Surrogate-model predictions

Fm-3m ZrB12(111) on P63/mmc MoSe2(0001); ML-predicted r2SCAN+rVV10 (remark: this method failed a lab check: work of separation); ideal work of separation: 0.41 J m-2
Ir(001)/ZrO₂(110) (polar orthorhombic hafnia structure); ML-predicted r2SCAN+rVV10 (remark: this method failed a lab check: a work of adhesion's change between two substrates); ideal work of separation: 1.82 J m-2
I4/mmm MoSi2(101) on I-4 Ni3P(110); ML-predicted r2SCAN+rVV10; ideal work of separation: 3.33 J m-2
I41/amd Sn(110) on C2/c LaNbO4(110); ML-predicted r2SCAN+rVV10 (remark: this method failed a lab check: work of separation); ideal work of separation: 0.55 J m-2
SrF₂(110) covered by In(101); ML-predicted r2SCAN+rVV10 (remark: this method failed a lab check: work of separation); ideal work of separation: 0.36 J m-2
Im-3m Fe(110) on Pnma CaSnO3(010); ML-predicted r2SCAN+rVV10 (remark: this method failed a lab check: work of separation); ideal work of separation: 2.65 J m-2
Pt₃Ge₂(100) covered by Ag(110); ML-predicted r2SCAN+rVV10; ideal work of separation: 2.28 J m-2
PbCl₂(100) covered by TaSb₂(10-1); ML-predicted r2SCAN+rVV10 (remark: this method failed a lab check: work of separation); ideal work of separation: 0.28 J m-2
GaP(110) covered by HfW₂(111); ML-predicted r2SCAN+rVV10 (remark: this method failed a lab check: work of separation); ideal work of separation: 3.45 J m-2
cubic ZnS(110) covered by BaAu₂P₄(001); ML-predicted r2SCAN+rVV10; ideal work of separation: 0.9 J m-2
Fm-3m K2Te(110) on P21/m HfS3(001); ML-predicted r2SCAN+rVV10; ideal work of separation: 0.25 J m-2
CaMg₂Sb₂(0001) covered by Na₃Sb(0001); ML-predicted r2SCAN+rVV10; ideal work of separation: 0.62 J m-2
TmOI(001) covered by CsICl₂(10-11); ML-predicted r2SCAN+rVV10; ideal work of separation: 0.15 J m-2
Fd-3m LaPt2(111) on Pm-3m YPt3(100); ML-predicted r2SCAN+rVV10; ideal work of separation: 4.11 J m-2
LaSF(001) covered by LaH₂(111); ML-predicted r2SCAN+rVV10 (remark: this method failed a lab check: work of separation); ideal work of separation: 1.09 J m-2
A15 W(110) covered by ScPt(110); ML-predicted r2SCAN+rVV10; ideal work of separation: 3.71 J m-2